# Properties predicted by machine learning for possibly hypothetical materials (not first-principles results)

When monoclinic SrPdRh3 (C2/m) is calculated with ML-r2SCAN, the intrinsic resistivity at 300 K is 62 μΩ·cm.
When orthorhombic SrWO3F2 (Ama2) is calculated with ML-HSE06, the high-frequency relative permittivity is 2.84.
When monoclinic Tb2Sc2Al9Ni2 (Pm) is calculated with ML-r2SCAN, the B0 is 95 GPa.
When orthorhombic SrCaLu2O5 (Cmcm) is calculated with ML-r2SCAN, the effective mass (holes) is 2.12 m_0.
We ran ML-r2SCAN+rVV10 on bilayer Ca2CoO2Br2 (remark: this method failed a lab check) and found that its ideal work of separation is 0.297 J m⁻².
We ran ML-HSE06 on Mg on W's site in Mg3WN4 (Pmn21) (remark: further charges may be stable) and found that its trap level Et − Ev (0/+1) is 1.76 eV.
We ran ML-HSE06 on monoclinic technetium dioxide (P2_1/c) and found that its estimated energy band gap is 1.71 eV.
When a-P0.54Hf0.46 is calculated with ML-r2SCAN+rVV10 (remark: a learned potential made the glass), the Young's modulus (Y) is 129 GPa.
We ran ML-HSE06 on As incorporated on the S sublattice in rhombohedral RbDyS2 (R-3m) (remark: further charges may be stable; 4f levels left out) and found that its acceptor ionization energy (-1/0) is 1.38 eV.
When a (201)-oriented surface of orthorhombic NbCuZnIn (Pmmm) is calculated with ML-r2SCAN+rVV10, the work function is 4.33 eV.
We ran ML-HSE06 on a (11-20)-oriented surface of rhombohedral CeTh3O8 (R-3m) (from the bulk band edges) and found that its ionization potential is 6.01 eV.
We ran ML-r2SCAN on tetragonal ScHfGa6 (P4/mmm) and found that its estimated energy band gap is 0.00 eV.
We ran an ML model of a dielectric-dependent hybrid + SOC on a LaGaO3/LaxY1−xLuO3 (x = 0.5) heterostructure grown on PbSnO3(001) (remark: this method failed a lab check) and found that its CBO (La0.5Y0.5LuO3 − LaGaO3) is 1.60 eV.
We ran ML-r2SCAN on triclinic Ba(PF6)F (P-1) and found that its me* is 0.64 m_0.
We ran ML-r2SCAN with HSE06 band edges on F incorporated on the O sublattice in tetragonal Cs4HfIn2W3O16 (I4_1/a) (remark: further charges may be stable) and found that its trap level Et − Ev (0/+1) is 4.09 eV.
When HfSi2 on ZnO(000-1) is calculated with ML-r2SCAN, the specific interfacial energy is -3.13 J m⁻².